Estimated by a model fitted to DFT

Q: What does ML-estimated HSE06 give for a Ba atom occupying a Zr site paired with a Ni_i interstitial in monoclinic ZrO2?
A: The energy released by the reaction Ba_Zr(-2) + Ni_i(+1) → Ba_Zr–Ni_i(-1) is 0.8 eV.

Q: What does surrogate HSE06 give for a W_B substitution beside an O atom occupying a N site in bulk hexagonal BN?
A: The binding energy for all-neutral constituents is 3.16 eV.

Q: What does ML-HSE06 give for one Be atom in place of a host C atom immediately neighbouring the Ba_C substitutional defect in C [Fd-3m]?
A: The binding energy evaluated at mid-gap is 5.12 eV.

Task: estimate the surrogate HSE06 result for N on Ga's site next to Re on Ga's site in α-GaN.
Answer: binding energy of the pair in charge state +3 0.26 eV

Q: What does surrogate HSE06 give for Be substituting for Ge next to F in place of one Ge atom in diamond-cubic Ge [Fd-3m]?
A: The binding energy (positive if they attract) (Be_Ge(-2) + F_Ge(+2) → Be_Ge–F_Ge(0)) is 1.72 eV.

Task: estimate the estimated HSE06 result for Ge occupying one Ga site as a nearest neighbour of interstitial Na in monoclinic Ga2O3.
Answer: energy lowering upon pairing, Ge_Ga(+1) + Na_i(+1) + 2 e⁻ → Ge_Ga–Na_i(0) -0.05 eV

Task: estimate the ML-estimated HSE06 result for interstitial Cr next to interstitial Cu in monoclinic HfO2.
Answer: pair binding energy (Cr_i(-1) + Cu_i(-1) → Cr_i–Cu_i(-2)) 0.5 eV

Task: estimate the ML-HSE06 result for Sc substituting for Si next to one Lu atom in place of a host Si atom in α-quartz SiO2.
Answer: binding energy (positive if they attract) (Lu_Si(+1) + Sc_Si(0) → Lu_Si–Sc_Si(+1)) 1.32 eV

Task: estimate the ML-HSE06 result for a complex of the Be_Zn substitutional defect and C occupying one O site at nearest-neighbour separation in wurtzite ZnO.
Answer: neutral complex dissociation energy 0.13 eV

Task: estimate the estimated HSE06 result for the Cl_As-V_In complex in CuAu-I ordered InGaAs2 [P-4m2] (an ordered alloy).
Answer: binding energy of the complex formed via Cl_As(+2) + v_In(-2) → Cl_As–v_In(0) 2.05 eV

Task: estimate the estimated HSE06 result for interstitial Li next to interstitial Mn in diamond cubic Si.
Answer: charge-conserving binding energy for Li_i(+1) + Mn_i(+1) → Li_i–Mn_i(+2) -0.04 eV

Q: What does ML-predicted HSE06 give for As substituting for N directly beside Zn occupying one Al site in wurtzite AlN [P63mc]?
A: The neutral-state association energy is 1.63 eV.

Task: estimate the ML-estimated HSE06 result for a Mn interstitial beside Sn in place of one Hf atom in HfSiO4 [I41/amd].
Answer: binding energy of the pair in charge state +4 0.15 eV

Q: What does surrogate HSE06 give for a nearest-neighbor pair of substitutional P on the S sublattice and a Fe_Mo substitution in bulk 2H-MoS2?
A: The binding energy (positive if they attract) (Fe_Mo(0) + P_S(-1) → Fe_Mo–P_S(-1)) is -0.03 eV.

Q: What does ML-HSE06 give for a single N interstitial immediately neighbouring B at a site normally held by Hf in Hf0.5Zr0.5O2 in hafnia's polar orthorhombic form, with Hf and Zr in alternate (001) planes?
A: The binding energy (Fermi level at the host's own trapped hole's level) is 2.85 eV.

Q: What does estimated HSE06 give for Y at a site normally held by B with an interstitial H atom as its nearest neighbour in zinc-blende BAs?
A: The fixed-charge binding energy (q = +1) is 0.78 eV.

Q: What does ML-predicted HSE06 give for a single S atom replacing Si and the S-on-C substitution side by side in 4H-SiC?
A: The charge-neutral pair binding energy is 1.82 eV.

Task: estimate the ML-HSE06 result for Hf substituting for Al paired with Sn at an Al site in zinc-blende AlAs [F-43m].
Answer: binding energy with pair and constituents neutral 0.13 eV

Q: What does estimated HSE06 give for the Hf_La-Ni_i complex in hexagonal La2O3?
A: The binding energy of the +1 complex is 0.51 eV.

Task: estimate the ML-estimated HSE06 result for substitutional C on the O site next to P on the Cu sublattice in cuprite Cu2O.
Answer: association energy for C_O(0) + P_Cu(+2) → C_O–P_Cu(+2) 1.67 eV

Task: estimate the ML-estimated HSE06 result for a complex of substitutional Ca on the Ga site and the Fe_Ga substitutional defect at nearest-neighbour separation in zinc-blende GaAs.
Answer: charge-conserving binding energy for Ca_Ga(-1) + Fe_Ga(0) + h⁺ → Ca_Ga–Fe_Ga(0) 0.25 eV

Task: estimate the surrogate HSE06 result for a Cr_i interstitial paired with an O_i interstitial in sapphire (Al2O3).
Answer: binding energy (positive if they attract) (Cr_i(+3) + O_i(0) → Cr_i–O_i(+3)) 0.49 eV

Task: estimate the surrogate HSE06 result for a complex of F in place of one Se atom and substitutional S on the Se sublattice in bulk 2H-WSe2.
Answer: binding energy for F_Se(0) + S_Se(0) → F_Se–S_Se(0) 0.15 eV

Q: What does ML-estimated HSE06 give for Lu on Ga's site next to interstitial H in zinc-blende GaP?
A: The binding energy (positive if they attract) (between neutral defects) is 0.25 eV.

Q: What does ML-predicted HSE06 give for a complex of substitutional In on the Si sublattice and an extra, interstitial Na atom in orthorhombic Si2N2O?
A: The complex binding energy, In_Si(-1) + Na_i(-1) → In_Si–Na_i(-2) is 0.19 eV.

Task: estimate the estimated HSE06 result for substitutional Ta on the W site and W at an interstitial site on neighbouring sites in 2H-WS2 [P63/mmc].
Answer: binding energy (positive if they attract) (Fermi level at mid-gap) 1.34 eV

Task: estimate the ML-HSE06 result for Sr occupying one In site in the first coordination shell of Mg on the In sublattice in zinc-blende InP [F-43m].
Answer: defect-pair binding energy for Mg_In(-1) + Sr_In(-1) → Mg_In–Sr_In(-2) -0.25 eV

Task: estimate the estimated HSE06 result for an extra, interstitial N atom beside Ge replacing an In atom in bixbyite In2O3.
Answer: neutral-state association energy 1.25 eV

Q: What does surrogate HSE06 give for the Zn_Sr-Mn_i pair in tetragonal SrTiO3 [I4/mcm]?
A: The binding energy of the complex formed via Zn_Sr(0) + Mn_i(+4) → Zn_Sr–Mn_i(+4) is 1.02 eV.